Neural-network predictions:

With ML-r²SCAN+rVV10, we obtain for the (100) facet of MgCs₂Cl₄ [Pnma] (from the bulk band edges) a VBM depth below vacuum of 6.76 eV. Calculations on the (10-11) facet of Tl₂SiF₆ [P-3m1] (from the bulk band edges) with ML-HSE06 yield a VBM depth below vacuum of 8.36 eV. Calculations on the (110) surface of Zn2SiO4 [P4122] (from the bulk band edges) with ML-HSE06 yield a VBM depth below vacuum of 7.58 eV. With ML-r²SCAN+rVV10, we obtain for the (001) surface of SnO3 [C2/m] (from the bulk band edges) a VBM depth below vacuum of 8.21 eV. Calculations on the (22-1) surface of BiYO3 [C2/c] (from the bulk band edges) with ML-HSE06 yield a VBM depth below vacuum of 6.19 eV. Calculations on the (213) facet of WBaO₄ [I4₁/a] (from the bulk band edges) with ML-r2SCAN yield a VBM depth below vacuum of 7.42 eV. Calculations on the (010) facet of WMg₃N₄ [Pmn2₁] (from the bulk band edges) with ML-HSE06 yield a VBM depth below vacuum of 5.68 eV. Calculations on the (102) facet of VNbSrO₆ [P2₁2₁2₁] (from the bulk band edges) with ML-r2SCAN yield a VBM depth below vacuum of 7.62 eV. With ML-HSE06, we obtain for the (100) surface of Mg(ClO4)2·2H2O [C2/m] (from the bulk band edges) a VBM depth below vacuum of 9.39 eV. Calculations on the (001) facet of Zr₃Ca₄O₁₀ [Pbca] (from the bulk band edges) with ML-r2SCAN yield a VBM depth below vacuum of 5.07 eV. With ML-r²SCAN+rVV10, we obtain for the (011) surface of Rb2AgNbSe4 [Fddd] (from the bulk band edges) a VBM depth below vacuum of 4.38 eV. With ML-r2SCAN, we obtain for the (111) surface of Ba10ThSb2O17 [Fm-3m] (from the bulk band edges) a VBM depth below vacuum of 2.79 eV.